To the reader: each result here is what a machine-learned model estimates the named functional would give, not a calculation or measurement. Some random noise has been added.

The interstitial trapping energy (energy before capture minus energy after, neutral charge states throughout) that ML-HSE06 assigns to a dopant-vacancy complex of composition SbV in silicon after capturing the Cl_i defect is 3.7 eV.
For a system consisting of one Fe atom in an interstitial position bound to the dopant-decorated vacancy Bi3V in Ge, the ML-HSE06 neutral-interstitial binding energy is 1.1 eV.
Result for SiGe (F-43m) with substitutional F on the Ge site sitting right next to O at a site normally held by Si, ML-HSE06 level, neutral-state binding energy: 2.1 eV.
System: a substitutional S atom as a nearest neighbour of substitutional Sn on the Ge site in germanium (remark: all defects neutral); functional: ML-HSE06; defect-defect binding energy: 1.0 eV.
When the defect in Ge made by adding an extra Ta atom between lattice sites to a dopant-vacancy complex of composition As4V is treated with ML-HSE06, the trapping energy (energy released when the neutral cluster binds one more neutral interstitial) is 1.8 eV.
With ML-HSE06, the defect-pair binding energy (all species neutral, positive for attraction) for the nearest-neighbour pair of interstitial H and one Be atom in place of a host Si atom in SiGe, ordered as zinc blende (the real alloy is random) is 1.8 eV.
The ML-HSE06 prediction for the binding energy (drop in energy from two distant neutral defects to one neutral pair) of one Fe atom in an interstitial position and vanadium on the Ge sublattice in adjacent positions in the germanium lattice is about 2.0 eV.
The ML-HSE06 value of the defect-pair binding energy for the Sr_Si substitutional defect and Ca at a site normally held by Si in adjacent positions in the silicon lattice (remark: all defects neutral) is 2.6 eV.
Method: ML-HSE06; property: pair binding strength (energy by which the neutral pair lies below its separate neutral constituents); structure: the nearest-neighbour configuration of the Ni_Ge substitutional defect and Sb at a site normally held by Ge in SiGe, ordered as zinc blende (the real alloy is random); value: 1.4 eV.
The ML-HSE06 prediction for the total binding energy (fully separated minus clustered, neutral charge states throughout) of a single Be4V defect in silicon is about 5.86 eV.
We consider one Mo atom in an interstitial position next to an extra vanadium atom between lattice sites in silicon, for which the ML-HSE06 neutral complex binding energy is about 0.9 eV.
Based on ML-HSE06, the binding energy of the added interstitial for interstitial Zr held at a vacancy whose nearest neighbours include one Be in germanium (remark: all defects neutral) is estimated at 3.15 eV.
For a dopant-vacancy complex of composition Be2V in silicon with one N atom in an interstitial position attached, ML-HSE06 gives the sequential binding energy (energy with which the preformed neutral cluster holds one further neutral interstitial) as 4.4 eV.
The ML-HSE06 binding energy (cost of moving the two defects far apart, all species neutral) for Si (Fd-3m) with H at an interstitial site sitting right next to Se occupying one Si site is 1.2 eV.
For the MgSeV cluster in germanium, ML-HSE06 gives the total binding energy (energy released on assembling the neutral cluster from isolated neutral defects) as 4.0 eV.
If you need the total binding energy (fully separated minus clustered, neutral charge states throughout) for the dopant-decorated vacancy SBe2V in Ge (Fd-3m), ML-HSE06 gives about 3.9 eV.
